Estimates for ideal, clean interfaces

{"compound": "MoSi2(001)/cubic ZnS(110)", "method": "surrogate r2SCAN+rVV10", "remark": "this method failed a lab check: work of separation", "work of separation per unit area [J/m2]": 1.1}
{"compound": "AgMg(110) bonded to Y2O3(110) (bixbyite structure)", "method": "surrogate r2SCAN+rVV10", "remark": "this method failed a lab check: a work of adhesion's change between two substrates", "interface separation energy [J/m2]": 1.41}
{"compound": "P63/mmc Ru(10-11) on P6322 Ni3N(11-21)", "method": "surrogate r2SCAN+rVV10", "work of separation per unit area [J/m2]": 5.22}
{"compound": "ScVO4(101)/MnF2(100)", "method": "surrogate r2SCAN+rVV10", "work of separation per unit area [J/m2]": 0.76}
{"compound": "Nb2Se(001)/NbAs2(20-1)", "method": "surrogate r2SCAN+rVV10", "work of separation per unit area [J/m2]": 1.86}
{"compound": "P21/c Pd7Se2(001) on Pm-3m YB6(110)", "method": "surrogate r2SCAN+rVV10", "work of separation per unit area [J/m2]": 3}
{"compound": "Au(100)/ThCl4(001)", "method": "surrogate r2SCAN+rVV10", "remark": "this method failed a lab check: work of separation", "work of separation per unit area [J/m2]": 0.36}
{"compound": "Pm-3m YPt3(110) on P-6m2 WC(10-10)", "method": "surrogate r2SCAN+rVV10", "work of separation per unit area [J/m2]": 4.23}
{"compound": "AuSn(0001)/Ag(100)", "method": "surrogate r2SCAN+rVV10", "work of separation per unit area [J/m2]": 1.91}
{"compound": "TiSi2(001) [Cmcm]/Pt2Si(101)", "method": "surrogate r2SCAN+rVV10", "work of separation per unit area [J/m2]": 2.89}
{"compound": "MoP(10-10)/Pd3S(001)", "method": "surrogate r2SCAN+rVV10", "work of separation per unit area [J/m2]": 2.51}
{"compound": "TaO2(110)/WSe2(0001)", "method": "surrogate r2SCAN+rVV10", "remark": "this method failed a lab check: work of separation", "work of separation per unit area [J/m2]": 0.34}
{"compound": "LaGa2(10-12)/Al(100)", "method": "surrogate r2SCAN+rVV10", "work of separation per unit area [J/m2]": 1.77}
{"compound": "TiGa3(112)/Ni3Sn4(100)", "method": "surrogate r2SCAN+rVV10", "work of separation per unit area [J/m2]": 2.73}
{"compound": "PtSn(10-10)/CuAlSe2(103)", "method": "surrogate r2SCAN+rVV10", "remark": "this method failed a lab check: work of separation", "work of separation per unit area [J/m2]": 0.89}
{"compound": "Fd-3m HfW2(100) on P63/mmc WB2(0001)", "method": "surrogate r2SCAN+rVV10", "work of separation per unit area [J/m2]": 5.48}
{"compound": "Pnma BaCO3(001) on F-43m GaSb(110)", "method": "surrogate r2SCAN+rVV10", "work of separation per unit area [J/m2]": 0.36}
{"compound": "P-3m1 ZrSe2(0001) on Fm-3m SnTe(100)", "method": "surrogate r2SCAN+rVV10", "work of separation per unit area [J/m2]": 0.37}
{"compound": "Mg(0001) bonded to NbB(010) (CrB structure)", "method": "surrogate r2SCAN+rVV10", "remark": "this method has passed no lab check, and failed one on pairs that react", "interface separation energy [J/m2]": 2.61}
{"compound": "LaPt2(100)/YZn(100)", "method": "surrogate r2SCAN+rVV10", "work of separation per unit area [J/m2]": 2.93}
{"compound": "Al3Sc(111) bonded to LiCl(110) (rock salt structure)", "method": "surrogate r2SCAN+rVV10", "remark": "this method failed a lab check: a work of adhesion's change between two substrates", "interface separation energy [J/m2]": 0.53}
{"compound": "YCu5(0001)/Na2Te(111)", "method": "surrogate r2SCAN+rVV10", "remark": "this method failed a lab check: work of separation", "work of separation per unit area [J/m2]": 0.95}
{"compound": "Cs(110)/ZrB12(100)", "method": "surrogate r2SCAN+rVV10", "work of separation per unit area [J/m2]": 1.26}
{"compound": "NdCd(100)/Ni3Si(110)", "method": "surrogate r2SCAN+rVV10", "work of separation per unit area [J/m2]": 3.97}
{"compound": "Ti5Si4(100)/Ca(111)", "method": "surrogate r2SCAN+rVV10", "work of separation per unit area [J/m2]": 2.05}
{"compound": "Cmcm SrSn(001) on Fm-3m Al(100)", "method": "surrogate r2SCAN+rVV10", "work of separation per unit area [J/m2]": 1.15}
{"compound": "Co2Al9(101)/FeAs2(001)", "method": "surrogate r2SCAN+rVV10", "remark": "this method failed a lab check: work of separation", "work of separation per unit area [J/m2]": 2.75}
{"compound": "TmTl(110)/tetragonal GeO2(110)", "method": "surrogate r2SCAN+rVV10", "remark": "this method failed a lab check: work of separation", "work of separation per unit area [J/m2]": 2.32}
{"compound": "RbH(110)/YCuS2(100)", "method": "surrogate r2SCAN+rVV10", "work of separation per unit area [J/m2]": 0.63}
{"compound": "V(100)/Ta2GaC(0001)", "method": "surrogate r2SCAN+rVV10", "work of separation per unit area [J/m2]": 4.58}
{"compound": "NdHg(111)/BaMg2Sb2(0001)", "method": "surrogate r2SCAN+rVV10", "remark": "this method failed a lab check: work of separation", "work of separation per unit area [J/m2]": 1.24}
{"compound": "Dy(10-10)/Nb3Sn(100)", "method": "surrogate r2SCAN+rVV10", "work of separation per unit area [J/m2]": 2.9}